# Learned estimates of DFT results

ML-r²SCAN+rVV10 gives melt-quenched amorphous Sn–Ga–Ti–Zn–O (22.4 at.% Sn, 8.9 at.% Ga, 2.1 at.% Ti, 2.1 at.% Zn and 64.5 at.% O) (remark: a learned potential made the glass) a formation energy E<sub>f</sub> of -1.88 eV/atom.
an ML model of a dielectric-dependent hybrid + SOC predicts that PbZrO3/CaZrO3 on PbHfO3(001) (remark: this method failed a lab check) has a conduction band offset ΔE<sub>c</sub> (positive if lower in PbZrO<sub>3</sub>) of 1.38 eV.
ML-r²SCAN+rVV10 predicts that 2L-MnO (remark: this method failed a lab check) has a work of separation of 0.434 J m⁻².
ML-r²SCAN+rVV10 with HSE06 band edges gives ScAs(100)/NbO<sub>2</sub>(101) (remark: this method failed a lab check) a Schottky barrier Φ<sub>n</sub> of 0.41 eV.
ML-r²SCAN+rVV10 predicts that W<sub>3</sub>Cr<sub>2</sub>O<sub>15</sub> in C2/m, No. 12 has an estimated bandgap of 1.84 eV.
ML-DFT (r2SCAN) predicts that the (0001) LaRhO<sub>3</sub> surface in R3m, No. 160 has an IP of 4.03 eV.
ML-r²SCAN+U predicts that Sr<sub>2</sub>Mn<sub>2</sub>O<sub>5</sub> in Pbam, No. 55 has a ΔH<sub>f</sub> of -2.61 eV/atom.
ML-DFT (r2SCAN) predicts that Na<sub>4</sub>CdCuP<sub>17</sub> in Cc, No. 9 has an electronic part of the relative permittivity (ε<sub>el</sub>) of 7.12.
ML-DFT (r2SCAN) gives the (10-11) surface of Nb3Ir2W3C4 in P-6m2 a vacuum work function of 4.35 eV.
ML-r²SCAN+rVV10 with HSE06 band edges predicts that the 1L InSe/Tl(10-10) interface (remark: this method failed a lab check) has a Schottky barrier Φ<sub>n</sub> of 0.07 eV.
ML-DFT (r2SCAN) predicts that crystalline Nb<sub>3</sub>W deposited on a-ZrO<sub>2</sub>, interfacial oxygen 7 nm⁻² (remark: a learned potential made the glass) has an unrelaxed W<sub>ad</sub> of 3.16 J m⁻².
ML-hybrid DFT (HSE06) predicts that CeGe₂O₉Sn₃ in P3̄m1 has an estimated bandgap of 0.35 eV.